Machine-learning estimates, not calculations

Crystal; Functional; Remark; Work of separation W_sep [J/m^2]
hexagonal Hf(0001)/trigonal Sb2Te(0001); ML-r2SCAN+rVV10; -; 1.87
rhombohedral NaInSe2(01-12)/tetragonal BaWO4(112); ML-r2SCAN+rVV10; -; 0.42
P63/mmc Ti3Al(10-10) on Pm-3m LaCd(111); ML-r2SCAN+rVV10; -; 2.62
B32 LiGa(111)/scheelite-type CaWO4(112); ML-r2SCAN+rVV10; this method failed a lab check: work of separation; 0.8
tetragonal SrHCl(001)/cubic SrZrO3(100); ML-r2SCAN+rVV10; -; 0.77
hexagonal Zr(10-11)/hexagonal C(0001); ML-r2SCAN+rVV10; -; 1.49
R-3c LaCuO3(01-12) on Cmce Bi2TeO6(010); ML-r2SCAN+rVV10; this method failed a lab check: work of separation; 2.17
cubic ZrB12(100)/hexagonal InN(10-10); ML-r2SCAN+rVV10; this method failed a lab check: work of separation; 2.33
P-6m2 WC(10-11) on Fm-3m PrH2(111); ML-r2SCAN+rVV10; -; 2.68
orthorhombic WTe2(001)/tetragonal V8N(100); ML-r2SCAN+rVV10; -; 1.91
orthorhombic Pd2B(010)/3C-Ag(111); ML-r2SCAN+rVV10; -; 2.17
monoclinic Ga2O3(100)/defect chalcopyrite ZnAl2Te4(100); ML-r2SCAN+rVV10; -; 0.2
cubic SrHg(100)/cubic RuTe2(100); ML-r2SCAN+rVV10; this method failed a lab check: work of separation; 1.5
orthorhombic Pd7Se4(010)/orthorhombic Sr2PdO3(001); ML-r2SCAN+rVV10; this method failed a lab check: work of separation; 0.93
P-31c Ti6O(0001) on P-3m1 CaI2(0001); ML-r2SCAN+rVV10; this method failed a lab check: work of separation; 0.36
I41/amd Mo2N(100) on Fm-3m Ni(100); ML-r2SCAN+rVV10; -; 3.87
face-centered cubic Al(100)/tetragonal SrGa4(103); ML-r2SCAN+rVV10; -; 1.51
cubic ZnAl2O4(100)/t-HfO2(001); ML-r2SCAN+rVV10; -; 2.98
tetragonal FeNi(001)/cubic HfO2(110); ML-r2SCAN+rVV10; this method failed a lab check: work of separation; 2.1
Pm-3m ZrIr3(111) on I4/mcm W5Si3(110); ML-r2SCAN+rVV10; -; 5.13
PtSi(111)–Fe(110) interface; ML-r2SCAN+rVV10; this method has passed no lab check, and failed one on pairs that react; 3.5
Fm-3m Al(110) on Pmmn CuTe(001); ML-r2SCAN+rVV10; -; 0.52
tetragonal BaNb4O6(001)/B1 MgO(100); ML-r2SCAN+rVV10; this method failed a lab check: work of separation; 1.91
orthorhombic BaZnOS(110)/trigonal Pr2O2Se(0001); ML-r2SCAN+rVV10; -; 1.12